Machine-learning estimates, not calculations

{"compound": "BeF₂ (101̄1)/ScF₃ (110) stack", "method": "ML-r2SCAN+rVV10", "work of separation [J/m²]": 0.81}
{"compound": "β-Co (100)/Nb₅Ge₃ (101) stack", "method": "ML-r2SCAN+rVV10", "work of separation [J/m²]": 4.12}
{"compound": "Cd (101̄0)/NiSb (101̄0) stack", "method": "ML-r2SCAN+rVV10", "work of separation [J/m²]": 1.35}
{"compound": "SrHg (111)/Ta₃AlC₂ (0001) stack", "method": "ML-r2SCAN+rVV10", "work of separation [J/m²]": 2.54}
{"compound": "P63/mmc PtSn(10-10) on Pca21 CoAsS(010)", "method": "ML-r2SCAN+rVV10", "remark": "this method failed a lab check: work of separation", "work of separation [J/m²]": 0.93}
{"compound": "Ta₂Ni (101)/Ag₂F (101̄0) stack", "method": "ML-r2SCAN+rVV10", "work of separation [J/m²]": 3.33}
{"compound": "CrB₄ (001)/NdGaO₃ (110) stack", "method": "ML-r2SCAN+rVV10", "remark": "this method failed a lab check: work of separation", "work of separation [J/m²]": 1.97}
{"compound": "TiIr₃ (100)/Zr₃Si (100) stack", "method": "ML-r2SCAN+rVV10", "work of separation [J/m²]": 5.44}
{"compound": "TaB₂ (0001)/BiOCl (001) stack", "method": "ML-r2SCAN+rVV10", "remark": "this method failed a lab check: work of separation", "work of separation [J/m²]": 1.16}
{"compound": "CaAg (010)/Ir₃Si (101) stack", "method": "ML-r2SCAN+rVV10", "work of separation [J/m²]": 2.8}
{"compound": "ZrB₁₂ (100)/RuAl₂ (101) stack", "method": "ML-r2SCAN+rVV10", "remark": "this method failed a lab check: work of separation", "work of separation [J/m²]": 3.47}
{"compound": "Li (110)/Pt (110) stack", "method": "ML-r2SCAN+rVV10", "work of separation [J/m²]": 4.05}